However they are worded, all statements below give machine-learned estimates of the named method's results, not calculations or measurements. Some random noise has been added.

Question: For S on the O sublattice next to the Y vacancy in Y2O3, what is the defect binding energy (pair and separate parts all uncharged, positive means bound) in estimated HSE06? Answer: 2.36 eV.
The estimated r2SCAN interface segregation energy (referenced to the dopant inside the semiconductor, negative if the best interface site attracts it) for the amorphous Ga0.9Al0.1O1.5/Si(001) heterointerface hosting Li at an interstitial site (remark: an idealized interface; a learned potential made the glass) is -2.4 eV.
For TaB(111) (CrB structure) coated with NiAl(110), with 13.1 atoms of O per square nanometre at the boundary (remark: not checked against measurements), the interfacial work of separation (both surfaces relaxed, impurity retained by the one that binds it more strongly) expected from estimated r2SCAN is about 1.27 J/m².
The value we adopt for the estimated HSE06 pair binding energy (energy of the isolated neutral defects minus that of the neutral pair) of a single B vacancy in the first coordination shell of Ru on the B sublattice in BAs (F-43m) is 1.39 eV.
The value we adopt for the estimated HSE06 pair binding energy of a defect pair in Al2O3 (C2/m) with interstitial O next to a vacancy on the O sublattice (remark: all defects neutral) is 8.9 eV.
The pairwise binding energy for InP containing Pt at an interstitial site and As at a site normally held by In as nearest neighbours (remark: all defects neutral), according to estimated HSE06, is 1.6 eV.
Based on estimated HSE06, the binding energy for Zn occupying one Si site adjacent to the Sc-on-Si substitution in SiGe (F-43m) (remark: all defects neutral) is estimated at 0.3 eV.
We consider the interface between Pt(111) and Li2O(111) (antifluorite structure) containing 7.9 Al atoms per square nanometre (remark: this method failed a lab check: a work of adhesion's change between two substrates), for which the estimated r2SCAN+rVV10 relaxed separation energy per unit area is 1.7 J/m2.
The estimated HSE06 prediction for the neutral binding energy (referenced to the two isolated neutral defects, positive if pairing is favoured) of a defect pair in AlN (P63mc) with C at a site normally held by N next to the Cr_i defect is about 5.5 eV.
For As substituting for N as a nearest neighbour of the Fe_B substitutional defect in BN (P63/mmc), estimated HSE06 gives the neutral-pair binding energy as 1.9 eV.
With the estimated r2SCAN functional, the best-site segregation energy for the Ni_i defect at the NbGe2/Si(111) interface (remark: an idealized interface) works out to about -1.7 eV.
In this work, the neutral binding energy (referenced to the two isolated neutral defects, positive if pairing is favoured) for Pd occupying one Ga site and Fe at an interstitial site on neighbouring sites in Ga2O3 (C2/m) at the estimated HSE06 level is 1.6 eV.
For the pair dissociation energy (energy needed to split the neutral pair into isolated neutral defects) of a pair of adjacent defects in anatase TiO2 comprising a single B atom replacing Ti and a single C atom replacing O, estimated HSE06 yields 2.1 eV.
Estimated r2SCAN puts the solute segregation energy (energy with the dopant at its preferred interface site less that with it in the semiconductor) for the amorphous ScTaO4/Si(001) heterointerface hosting an interstitial H atom (remark: an idealized interface; a learned potential made the glass) at -0.94 eV.
The table lists the estimated r2SCAN segregation energy (best interface site versus semiconductor bulk, negative values favour pile-up) for Al occupying one Si site at the buried interface of amorphous SiO1.22N0.52-covered SiGe(001) (remark: an idealized interface; a learned potential made the glass) as about -0.88 eV.
In the estimated r2SCAN+rVV10 description of CuAu(101)/Si-ended X1 oxyorthosilicate-type La2SiO5(010) with C at an areal density of 6.5 nm^-2 between film and substrate (remark: this method failed a lab check: a work of adhesion's change between two substrates), the relaxed interfacial work of separation is about 0.3 J/m2.
Within estimated r2SCAN+rVV10, the interfacial work of separation (both surfaces relaxed, impurity retained by the one that binds it more strongly) for Pb(111) deposited over 1.0e15 Cl atoms per square centimetre on NaCl(001) (rock salt structure) (remark: this method failed a lab check: a work of adhesion's change between two substrates) comes to 0.3 J/m².
